{"compound": "amorphous In0.8Ba0.2O1.4/WSe2 monolayer interface", "method": "ML-r²SCAN with hybrid band edges", "remark": "a learned potential made the glass; this method failed a lab check", "conduction band discontinuity ΔEc (positive if higher in the insulator) [eV]": -0.56}
{"compound": "PtCoO2(0001) on As2Se3(010)", "method": "ML-r²SCAN+rVV10 with HSE06 band edges", "remark": "this method failed a lab check", "electron injection barrier [eV]": 1.25}
{"compound": "non-crystalline hafnium germanium oxide (Hf0.69Ge0.31O2)", "method": "ML-r²SCAN+rVV10", "remark": "a learned potential made the glass", "modulus of elasticity in tension [GPa]": 121}
{"compound": "interface between Ir3Pb and amorphous HfO2, with 7 O/nm² at the interface", "method": "ML-r2SCAN meta-GGA", "remark": "a learned potential made the glass; this method failed a lab check", "effective work function [eV]": 5.39}
{"compound": "Te2VZr6", "space_group": "P-62m", "method": "ML-optB88-vdW", "predicted bandgap [eV]": 0.00}
{"compound": "interface between ScAl and amorphous SiO2", "method": "ML-r2SCAN meta-GGA", "remark": "a learned potential made the glass", "unrelaxed interfacial separation energy per unit area [J/m²]": 2.54}
{"compound": "C2LaRu2", "space_group": "Fddd", "system": "La–C antisite pair, charge: 0", "method": "ML-r2SCAN meta-GGA", "formation energy of a close antisite pair [eV]": 6.85}
{"compound": "AsTe4Th5", "space_group": "Immm", "system": "(010) face", "method": "ML-r2SCAN meta-GGA", "surface energy γ [J/m²]": 0.58}
{"compound": "As2Ba2Mg", "space_group": "Cmc2_1", "system": "K incorporated on the Ba sublattice, in the growth that favours it most", "method": "ML-r²SCAN+rVV10 with HSE06 band edges", "remark": "further charges may be stable", "defect formation enthalpy with the Fermi energy at midgap [eV]": 0.46}
{"compound": "Co2O24P6SbTi3", "space_group": "P1", "method": "ML-r²SCAN+U", "G-modulus [GPa]": 45.1}
{"compound": "Mn3In12Ge8Ir", "space_group": "Pmn21", "system": "(120) surface", "method": "ML-r2SCAN meta-GGA", "WF [eV]": 4.25}
{"compound": "Ga0.625In0.375Sb/In0.6875Al0.3125As0.6875Sb0.3125 heterojunction, coherently strained to (001)-oriented InAs", "method": "ML-HSE06 + SOC", "remark": "this method failed a lab check", "valence band discontinuity ΔEv (positive if higher in the first layer) [eV]": 0.61}